Within ML-r²SCAN, AgCa<sub>3</sub>La<sub>2</sub>Pt<sub>4</sub> [P-4m2, tetragonal] is found to have a Fermi velocity v<sub>F</sub> (rms) of 4.80 ×10⁵ m/s.

GaNiRu [F-43m, cubic] was studied in ML-r²SCAN, where its Fermi velocity v<sub>F</sub> (rms) equals 4.44 ×10⁵ m/s.

CoPt<sub>3</sub>Rh<sub>12</sub> [P4/mmm, tetragonal] was studied in ML-r²SCAN, where its Fermi velocity v<sub>F</sub> (rms) equals 3.82 ×10⁵ m/s.

Within ML-r²SCAN, IrNiGe [Pnma] is found to have a Fermi velocity v<sub>F</sub> (rms) of 2.78 ×10⁵ m/s.

Within ML-r²SCAN, Ag<sub>2</sub>HgO<sub>4</sub>Sn [Fmm2, orthorhombic] is found to have a Fermi velocity v<sub>F</sub> (rms) of 1.65 ×10⁵ m/s.

FeIn<sub>6</sub>Ir<sub>6</sub>Mg<sub>4</sub>Ni<sub>3</sub> [Cmcm, orthorhombic] was studied in ML-r²SCAN, where its Fermi velocity v<sub>F</sub> (rms) equals 4.10 ×10⁵ m/s.

Y8RuTl4S3 [R-3m] was studied in ML-r²SCAN, where its Fermi velocity v<sub>F</sub> (rms) equals 3.50 ×10⁵ m/s.

Within ML-r²SCAN, Fe<sub>13</sub>Ge<sub>2</sub>TaZr [P2<sub>1</sub>/c, monoclinic] is found to have a Fermi velocity v<sub>F</sub> (rms) of 2.52 ×10⁵ m/s.

Within ML-r²SCAN, Au<sub>2</sub>La<sub>8</sub>Zn [C2/m, monoclinic] is found to have a Fermi velocity v<sub>F</sub> (rms) of 2.87 ×10⁵ m/s.

Within ML-r²SCAN, CuLa<sub>2</sub>Si<sub>2</sub> [C2/m, monoclinic] is found to have a Fermi velocity v<sub>F</sub> (rms) of 2.54 ×10⁵ m/s.

Within ML-r²SCAN, Er2PdAl3 [P63/mmc] is found to have a Fermi velocity v<sub>F</sub> (rms) of 3.83 ×10⁵ m/s.

Within ML-r²SCAN, NbW2Mo8 [C2/m] is found to have a Fermi velocity v<sub>F</sub> (rms) of 8.1 ×10⁵ m/s.

C<sub>2</sub>FeNbTlZr<sub>8</sub> [P1, triclinic] was studied in ML-r²SCAN, where its Fermi velocity v<sub>F</sub> (rms) equals 1.72 ×10⁵ m/s.

Mn<sub>6</sub>O<sub>2</sub>Sn [C2/m, monoclinic] was studied in ML-r²SCAN+rVV10, where its Fermi velocity v<sub>F</sub> (rms) equals 2.80 ×10⁵ m/s.

Ti5Ga4Zn [P4/mmm] was studied in ML-r²SCAN, where its Fermi velocity v<sub>F</sub> (rms) equals 4.37 ×10⁵ m/s.

Within ML-r²SCAN+rVV10, Ca2Pd3Sn4 [I4/mmm] is found to have a Fermi velocity v<sub>F</sub> (rms) of 6.39 ×10⁵ m/s.